| Formula | Functional | Remark | Result |
|---|---|---|---|
| ZrS₂ monolayer in contact with Mg(0001) | ML-r2SCAN+rVV10 with HSE06 band edges | this method failed a lab check | n-type Schottky barrier 0.34 eV |
| amorphous La49Cu31Mg20 oxide | ML-r2SCAN with HSE06's shift | a learned potential made the glass; this method failed a lab check | predicted band gap energy by the Tauc method 3.98 eV |
| sulvanite-type VCu₃Se₄ | ML-r²SCAN | - | static relative permittivity 8.2 |
| As₂₂S₇₈ glass | an ML model of a learned potential | - | ρ_mass 2.50 g/cm^3 |